monoclinic Zn2V2O7(31-1) surface (C2/m, No. 12) by ML-r2SCAN => specific surface energy 0.56 J/m²
cubic Ta3Mo(210) surface (Pm-3n, No. 223) by ML-r2SCAN => E_vac − EF 4.19 eV
monoclinic MgZn3O4 (Cm, No. 8), Li-on-Zn substitution by ML-r2SCAN with HSE06 band edges (remark: further charges may be stable) => ε(0/1-) − Ev 0.72 eV
hexagonal C (P6_3/mmc, No. 194), isolated Co impurity by ML-r2SCAN+rVV10 => enthalpy of solution from the pure element 5.32 eV
P6_3mc BeO (11-20) on Fm-3m HfO2 (111) by ML-r2SCAN+rVV10 (remark: this method failed a lab check) => interfacial work of separation 1.42 J/m²
W10PbO9Br10 (P-4) by ML-HSE06 => estimated VBM–CBM gap 2.54 eV
a-Sb28Ge22Te50 by ML-r2SCAN+rVV10 (remark: a learned potential made the glass) => Young modulus 24.6 GPa
amorphous Ti55N16Zn29 by ML-r2SCAN (remark: a learned potential made the glass) => formation energy -0.56 eV/atom
P4/nmm TaMoN(001) on Fm-3m PbSe(110) by ML-r2SCAN+rVV10 with HSE06 band edges (remark: this method failed a lab check) => φBn -0.57 eV
trigonal LaAm2MnAsO6 (P3m1, No. 156) by ML-r2SCAN+U => formation enthalpy -2.80 eV/atom
monoclinic TcBi4P2O13 (P2_1, No. 4) by ML-r2SCAN+U => G 39.9 GPa
cubic Ti3Al(310) surface (Pm-3n, No. 223) by ML-r2SCAN => E_vac − EF 3.85 eV